Machine-learning estimates, not calculations

{"compound": "PbFCl-type LaSF(001)/cubic CaSe(100) interface", "method": "ML-r2SCAN+rVV10", "work of interfacial separation [J/m²]": 1.3}
{"compound": "P63mc AlN(11-20) on R3c BiAlO3(11-20)", "method": "ML-r2SCAN+rVV10", "work of interfacial separation [J/m²]": 2.4}
{"compound": "cubic ScPt3(100)/orthorhombic BaBr2(001) interface", "method": "ML-r2SCAN+rVV10", "remark": "this method failed a lab check: work of separation", "work of interfacial separation [J/m²]": 0.8}
{"compound": "Ir(111) in contact with SrO-terminated SrTiO3(001) (cubic perovskite structure)", "method": "ML-r2SCAN+rVV10", "remark": "this method failed a lab check: a work of adhesion's change between two substrates", "work of separation (WoS) [J/m²]": 1}
{"compound": "P63/mmc NiSb(10-10) on Fddd TiSi2(111)", "method": "ML-r2SCAN+rVV10", "work of interfacial separation [J/m²]": 1.7}
{"compound": "tetragonal BaMoO4(001)/orthorhombic SiS2(010) interface", "method": "ML-r2SCAN+rVV10", "work of interfacial separation [J/m²]": 0.3}
{"compound": "tetragonal TiAl3(001)/L21 Co2MnAl(100) interface", "method": "ML-r2SCAN+rVV10", "work of interfacial separation [J/m²]": 5.1}
{"compound": "cubic Fe(110)/orthorhombic K2PtS2(001) interface", "method": "ML-r2SCAN+rVV10", "remark": "this method failed a lab check: work of separation", "work of interfacial separation [J/m²]": 0.5}
{"compound": "CsCl-type HoHg(111)/orthorhombic Ru4Si3(010) interface", "method": "ML-r2SCAN+rVV10", "work of interfacial separation [J/m²]": 3}
{"compound": "orthorhombic HfSi2(021)/α-Mg3Sb2(10-11) interface", "method": "ML-r2SCAN+rVV10", "remark": "this method failed a lab check: work of separation", "work of interfacial separation [J/m²]": 0.8}
{"compound": "marcasite-type NiSb2(010)/rhombohedral MgPSe3(0001) interface", "method": "ML-r2SCAN+rVV10", "remark": "this method failed a lab check: work of separation", "work of interfacial separation [J/m²]": 0.3}
{"compound": "hexagonal Tc(0001)/hexagonal Pd2Si(10-10) interface", "method": "ML-r2SCAN+rVV10", "work of interfacial separation [J/m²]": 3.9}